According to ML-r2SCAN meta-GGA, the (101) surface of strontium cobalt oxide (SrCoO2) (space group P-421m, no. 113) has a VBM depth below vacuum of 3.56 eV. At the ML-r²SCAN+U+rVV10 level, the (010) surface of CuP2O6 (space group Pmc21, no. 26) shows a VBM depth below vacuum of 8.71 eV. At the ML-r²SCAN+rVV10 level, the (001) surface of calcium dysprosium oxide (CaDy2O4) (space group C2/m, no. 12) (remark: 4f levels left out) shows a VBM depth below vacuum of 5.93 eV. According to ML-r2SCAN meta-GGA, the (110) surface of lithium titanium hafnium oxide (LiTiHfO4) (space group Imma, no. 74) has a VBM depth below vacuum of 2.82 eV. At the ML-r2SCAN meta-GGA level, the (0001) surface of NiGeWO6 (space group P312, no. 149) shows a VBM depth below vacuum of 6.95 eV. According to ML-r²SCAN+rVV10, the (110) surface of Pt3Ge7O20 (space group Cmmm) has a VBM depth below vacuum of 7.41 eV. At the ML-r2SCAN meta-GGA level, the (20-1) surface of copper vanadium oxide (CuVO3) (space group C2/m, no. 12) shows a VBM depth below vacuum of 5.80 eV. At the ML-r2SCAN meta-GGA level, the (001) surface of C24H30N6O6S4 (space group P-1, no. 2) shows a VBM depth below vacuum of 5.33 eV.